Estimated by a model fitted to DFT

With estimated r²SCAN, we obtain for vanadium migration by the interstitial mechanism in ZrO2 (space group P21/c) (monoclinic, charge +5) a migration barrier of 1.98 eV.
With ML-r2SCAN, we obtain for Co on interstitial sites [0] in 4H-SiC an energy barrier for diffusion (excluding formation) of 1.53 eV.
With estimated HSE06, we obtain for a complex of the Sn_Si substitutional defect and Sn substituting for Si at nearest-neighbour separation in alpha-quartz SiO2 an energy gain upon Sn_Si(-1) + Sn_Si(0) → Sn_Si–Sn_Si(-1) of 0.13 eV.
With ML-HSE06, we obtain for a complex of an In_W substitution and substitutional N on the S sublattice in tungstenite (WS2) (space group P63/mmc) a binding energy (positive if they attract) (In_W(-1) + N_S(-1) → In_W–N_S(-2)) of -0.18 eV.